Properties predicted by machine learning for real and hypothetical materials (not simulated directly):

Fe2Ru4AlGe (R-3m) / ML-r2SCAN / modulus of elasticity in shear: 127 GPa
Cu₂FPS₄Sn (P1̄, no. 2) / ML-HSE06 / high-frequency dielectric constant: 6.39
Ga₃P₄Rh₃Zr (Fm3̄m, no. 225) / ML-r2SCAN / enthalpy of formation: -0.60 eV per atom
Hf₂Li₂MgN₄ (R3̄m, no. 166), point defect v(N)⁰, N-rich chemical potentials / ML-r2SCAN / E_form: 4.32 eV
Au₄Cd₃K₆Se₈Sn₃ (Pm, no. 6) / ML-r²SCAN+rVV10 / hole effective mass m_h*: 0.80 m₀
BaCl₄H₂ (Fddd, no. 70) / ML-r²SCAN+rVV10 / electron band mass: 0.58 m₀
ZrSiTe/ML Sb₂Te₃ junction / ML-r²SCAN+rVV10 with HSE06 band edges (remark: this method failed a lab check) / n-type SBH: 0.39 eV
cubic O₇P₂Sn (Pa3̄, no. 205), (110) slab, from the bulk band edges / ML-r2SCAN / ionisation energy: 10.39 eV
AcAs₂Cs₃O₈ (P3̄m1, no. 164), point defect v(O) / ML-DD-RSH-CAM (remark: further charges may be stable) / (0/1-) acceptor level above the valence band: 7.08 eV
BeGe₂Na₂O₆ (Fdd2, no. 43), (110) slab / ML-r2SCAN / ionisation energy: 6.03 eV
Tl(0001) on HfO2(001) (baddeleyite structure) / ML-r²SCAN+rVV10 with HSE06 band edges / n-type SBH: 1.36 eV
Tl(101̄0)/ML ZrS₂ junction / ML-r²SCAN+rVV10 with HSE06 band edges (remark: this method failed a lab check) / n-type SBH: 0.28 eV
Nb2NiSe2S4 (C2/m) / ML-r²SCAN+rVV10 / predicted band gap: 0.00 eV
Zn5Se4S (P2/m) / ML-r²SCAN+rVV10 / isotropic average of the lattice thermal conductivity tensor at 300 K without isotopic disorder (phonon Boltzmann equation, r2SCAN meta-GGA): 8.4 W/m·K
Y11Pt4Sc9 (Cmmm) / ML-r2SCAN / predicted band gap: 0.00 eV
C₆H₈CdO₄Se₂ (P2₁2₁2₁, no. 19) / ML-r²SCAN+rVV10 and HSE06 / ε_s: 4.89